Estimated by a model fitted to DFT

ML-predicted DFT-HSE06 run on hexagonal boron nitride, complex formed by a C dopant on a N site and an interstitial Cl atom (C_N–Cl_i) (remark: shallow levels aren't counted) finished: E(+1/0) - E_VBM = 0.81 eV
ML-estimated DFT-HSE06 run on monoclinic HfO2 (P21/c), Ca on Hf's site next to Li on Hf's site finished: pairing energy (> 0 is attractive) for Ca_Hf^{-2} + Li_Hf^{0} ⇌ (Ca_Hf-Li_Hf)^{-2} = 1.07 eV
surrogate DFT-HSE06 run on beta-Ga2O3 (C2/m), interstitial C next to interstitial Na finished: pairing energy (> 0 is attractive) for n-type limit, EF = Ec = 0.37 eV
ML-estimated DFT-HSE06 run on alpha-aluminum oxide (R-3c), complex formed by a Be dopant on an Al site and a Cl dopant on an O site (Be_Al–Cl_O) (remark: shallow levels aren't counted) finished: E(+3/+2) - E_VBM = 0.04 eV
estimated DFT-HSE06 run on WSe2 (P63/mmc), P migration by the interstitial mechanism, bulk 2H, charge -1 finished: migration barrier = 1.21 eV
ML-DFT-HSE06 run on 4H-SiC (P63mc), Mg on Si's site next to interstitial F (remark: shallow levels aren't counted) finished: E(0/-1) - E_VBM = 1 eV
surrogate DFT-HSE06 run on m-zirconium dioxide, complex formed by a Ba dopant on a Zr site and a Ni dopant on a Zr site (Ba_Zr–Ni_Zr) finished: pairing energy (> 0 is attractive) for Ba_Zr^{-2} + Ni_Zr^{-2} ⇌ (Ba_Zr-Ni_Zr)^{-4} = -0.13 eV
ML-DFT-HSE06 run on Ge (germanium), complex formed by S at a substitutional site and an interstitial Co atom (S_Ge–Co_i) finished: pairing energy (> 0 is attractive) for neutral defects = 0.74 eV
ML-predicted DFT-HSE06 run on wurtzite GaN (P63mc), Sn on Ga's site next to interstitial Be finished: pairing energy (> 0 is attractive) for p-type limit, EF = Ev = -1.06 eV
ML-estimated DFT-r2SCAN run on anatase titania, V_O-mediated As_O diffusion, charge state +1 finished: migration barrier = 2.17 eV
surrogate DFT-HSE06 run on AlN (aluminum nitride), complex formed by a La dopant on an Al site and a Zn dopant on an Al site (La_Al–Zn_Al) finished: pairing energy (> 0 is attractive) for La_Al^{+1} + Zn_Al^{0} ⇌ (La_Al-Zn_Al)^{+1} = 0.49 eV
estimated DFT-HSE06 run on GaAs (gallium(III) arsenide), complex formed by a Nb dopant on a Ga site and an interstitial Fe atom (Nb_Ga–Fe_i) finished: pairing energy (> 0 is attractive) for Nb_Ga^{+1} + Fe_i^{+1} ⇌ (Nb_Ga-Fe_i)^{+2} = 0.04 eV
surrogate DFT-HSE06 run on HfZrO4 (Pc), C on O's site next to interstitial Na, an ordered alloy (remark: shallow levels aren't counted) finished: E(+7/+5) - E_VBM = 2.33 eV
ML-predicted DFT-HSE06 run on alpha-quartz GeO2 (P3121), Be on Ge's site next to interstitial Fe finished: pairing energy (> 0 is attractive) for neutral defects = 4.99 eV
ML-predicted DFT-HSE06 run on rutile stannic oxide (P42/mnm), complex formed by a Cl dopant on an O site and a Si dopant on a Sn site (Cl_O–Si_Sn) (remark: shallow levels aren't counted) finished: E(+3/+2) - E_VBM = 0.14 eV
ML-DFT-HSE06 run on cuprite copper(I) oxide, complex formed by a Cl dopant on an O site and a Te dopant on an O site (Cl_O–Te_O) (remark: shallow levels aren't counted) finished: E(+1/-1) - E_VBM = 1.29 eV
ML-predicted DFT-r2SCAN run on ZnTe (zinc telluride), V_Zn-mediated Mg_Zn diffusion, charge state -2 finished: migration barrier = 1.31 eV
ML-DFT-HSE06 run on cubic Sc2O3 (Ia-3), Sn on Sc's site next to interstitial Co finished: pairing energy (> 0 is attractive) for Sn_Sc^{-1} + Co_i^{+1} ⇌ (Sn_Sc-Co_i)^{0} = 0.74 eV
surrogate DFT-HSE06 run on Si (silicon), complex formed by O at a substitutional site and Te at a substitutional site (O_Si–Te_Si) finished: pairing energy (> 0 is attractive) for O_Si^{0} + Te_Si^{+2} ⇌ (O_Si-Te_Si)^{+2} = 1.99 eV
surrogate DFT-HSE06 run on tungstenite (tungsten disulphide) (P63/mmc), complex formed by a F dopant on a S site and a Re dopant on a W site (F_S–Re_W) finished: pairing energy (> 0 is attractive) for neutral defects = 0.57 eV
estimated DFT-HSE06 run on ZnO (zinc(II) oxide), As_i migration, charge state +1 finished: migration barrier = 0.92 eV
ML-DFT-HSE06 run on alpha-quartz silicon dioxide (P3221), complex formed by a P dopant on an O site and an interstitial vanadium atom (remark: shallow levels aren't counted) finished: E(+3/+2) - E_VBM = 0.74 eV
ML-DFT-HSE06 run on bixbyite indium(III) oxide, complex formed by a Hf dopant on an In site and a P dopant on an O site (Hf_In–P_O) (remark: shallow levels aren't counted) finished: E(+4/+2) - E_VBM = 1.29 eV
ML-estimated DFT-HSE06 run on 2H-molybdenum disulphide (P63/mmc), complex formed by a B dopant on a Mo site and a Ta dopant on a Mo site (B_Mo–Ta_Mo) (remark: shallow levels aren't counted) finished: E(-2/-3) - E_VBM = 1.09 eV